# Neural-network predictions for possibly hypothetical materials (not calculations)

| Compound | Space group | System | Functional | Remark | Result |
|---|---|---|---|---|---|
| Ba$_{2}$OSe | Cmc2$_{1}$ | (001)-oriented surface | ML-r2SCAN+rVV10 | - | ionization potential 3.59 eV |
| Pt$_{5}$Pd$_{2}$Ni$_{2}$ | I4/mmm | (101)-oriented surface | ML-RPBE | - | RPBE ΔE$_{ads}$(*N) 0.40 eV |
| Au$_{3}$SnIn$_{2}$Y$_{5}$Tb | Cmcm | - | ML-DFT (r2SCAN) | - | free-carrier plasma frequency 2.35 eV |
| TiVO$_{7}$N | Pcca | 300 K | ML-DFT (r2SCAN) | - | isotopically pure κ$_{ph}$ 1.89 W m-1 K-1 |
| Ni$_{3}$SbSe$_{4}$ | I$\bar{4}$2m | (110)-oriented surface | ML-DFT (r2SCAN) | - | WF 5.10 eV |
| MnFe2B3 | Pmma | - | ML-DFT (r2SCAN) | - | predicted energy band gap 0.00 eV |
| Ga$_{3}$InP$_{4}$ | P$\bar{4}$3m | W replacing Ga (W$_{\mathrm{Ga}}$), growth conditions giving the lowest defect formation energy | ML-r2SCAN with HSE06 band edges | further charges may be stable | formation energy with the Fermi level at midgap 2.89 eV |
| amorphous Si$_{23.1}$W$_{8.3}$Zn$_{6.4}$O$_{31.1}$N$_{31.1}$ | - | - | ML-DFT (r2SCAN) | a learned potential made the glass | static dielectric constant ε$_{0}$ 9.4 |
| Ni2SnAt3I3 | R3m | - | ML-r2SCAN+rVV10 | - | enthalpy of formation -0.28 eV atom⁻¹ |
| amorphous germanium-silicon-antimony-sulfur (49 at.% Ge, 10 at.% Si, 18 at.% Sb and 23 at.% S) | - | - | ML-DFT (r2SCAN) | a learned potential made the glass | static dielectric constant ε$_{0}$ 21.5 |
| amorphous germanium-tellurium-selenium (13 at.% Ge, 48 at.% Te and 39 at.% Se) | - | - | ML-r2SCAN with HSE06's shift | a learned potential made the glass; this method failed a lab check | predicted Tauc gap 0.87 eV |
| junction between β-(Al$_{0.75}$Ga$_{0.25}$)$_{2}$O$_{3}$ and β-AlIn$_{0.25}$Ga$_{0.75}$O$_{3}$ grown on β-In$_{0.25}$Ga$_{1.75}$O$_{3}$($\bar{2}$01) | - | - | an ML model of a dielectric-dependent hybrid + SOC | this method failed a lab check | E$_{c}$(β-AlIn$_{0.25}$Ga$_{0.75}$O$_{3}$) - E$_{c}$(β-Al$_{1.5}$Ga$_{0.5}$O$_{3}$) -0.51 eV |
| scheelite-type HfGeO$_{4}$(001)/hexagonal Ba$_{4}$Ta$_{2}$O$_{9}$(0001) heterojunction | - | - | ML-r2SCAN+rVV10 with HSE06 band edges | - | E$_{v}$(HfGeO$_{4}$) - E$_{v}$(Ba$_{4}$Ta$_{2}$O$_{9}$) -4.14 eV |
| AgNb$_{2}$Hf$_{2}$ | I4/mmm | - | ML-DFT (r2SCAN) | - | bulk elastic modulus 135 GPa |
| Fe$_{2}$MnBa$_{3}$O$_{8}$ | P$\bar{3}$m1 | (10$\bar{1}$0)-oriented surface | ML-r2SCAN+U | - | ionization potential 3.97 eV |
| SrBa$_{2}$BBrO$_{6}$ | C2/m | 300 K | ML-DFT (r2SCAN) | - | isotopically pure κ$_{ph}$ 1.02 W m-1 K-1 |
| C$_{5}$H$_{9}$NO$_{5}$Rh | P$\bar{1}$ | - | ML-r2SCAN+rVV10 | - | m$_{e}$* 13.9 m0 |
| RuOF2 | Immm | - | ML-r2SCAN+rVV10 and HSE06 | - | electronic dielectric constant 12.8 |
| Ge$_{15}$H$_{11}$AsOS$_{2}$ | Cc | - | ML-r2SCAN+rVV10 | - | m$_{e}$* 0.79 m0 |
| bcc Nb(110)/orthorhombic ZrGe$_{2}$(010) junction, fit 3 | - | - | ML-r2SCAN+rVV10 | this method failed a lab check | separation work 4.16 J/m^2 |
| Ba2LaF7 | Cm | - | ML-DFT (r2SCAN) | - | valence-band hole effective mass 10.4 m0 |
| RbScH$_{2}$P$_{2}$O$_{6}$ | Pm | - | ML-r2SCAN+U | - | m$_{e}$* 3.5 m0 |
| TiZnTeO$_{6}$ | P321 | - | ML-HSE06, on the structure from r2SCAN+U | - | electronic dielectric constant 4.36 |
| P$_{0.7}$Y$_{0.3}$O$_{2.2}$/GaN insulator-semiconductor interface | - | - | ML-r2SCAN with hybrid band edges | a learned potential made the glass; this method failed a lab check | conduction band offset (P$_{0.7}$Y$_{0.3}$O$_{2.2}$ relative to GaN) 4.21 eV |